# Values estimated by a neural network for real and hypothetical materials

[ML-r2SCAN] orthorhombic Be5Ni3Os2RhSiZn(001) surface [Amm2]: vacuum work function = 4.63 eV
[ML-r2SCAN] trigonal B6C6CaNa3 [P312]: shear modulus G = 82 GPa
[ML-r2SCAN with HSE06's shift] a-Bi0.53Sr0.23Zr0.17Al0.07O1.47 (remark: a learned potential made the glass; this method failed a lab check): predicted Eg (Tauc) = 3.33 eV
[an ML model of a learned potential] a-Sb0.43Se0.31As0.17Ga0.09: ρ = 5.46 g cm⁻³
[ML-r2SCAN] monoclinic GaGe4Mg3N9Sr [Pm]: high-frequency dielectric constant ε∞ (r2SCAN) = 4.90
[ML-r2SCAN+rVV10] rhombohedral O10S4V6W [R3]: compression modulus = 89 GPa
[ML-r2SCAN+rVV10] tetragonal Co14CuIr2Ni4(001) surface [P4_2/mnm]: vacuum work function = 4.73 eV
[ML-r2SCAN+rVV10] monoclinic H13NO3P13S [P2_1]: predicted band gap Eg = 2.38 eV